Neural-network predictions for materials that may not exist.

| Formula | Symmetry | Case | Theory | Result |
|---|---|---|---|---|
| PdTaTi | P4/nmm, No. 129 | - | ML-r2SCAN meta-GGA | bulk elastic modulus 176 GPa |
| Al<sub>2</sub>AcLaTe<sub>6</sub> | P6<sub>3</sub>/mmc, No. 194 | (0001) slab | ML-r2SCAN meta-GGA | valence band maximum below the vacuum level 5.48 eV |
| FeSn<sub>4</sub>La<sub>2</sub>Sr<sub>3</sub>O<sub>15</sub> | R3m, No. 160 | neutral V<sub>O</sub>, oxygen-rich environment | ML-r2SCAN meta-GGA | formation enthalpy 4.21 eV |
| BaY2O4 | I41/a | (001) surface | ML-r2SCAN+rVV10 | valence band maximum below the vacuum level 4.61 eV |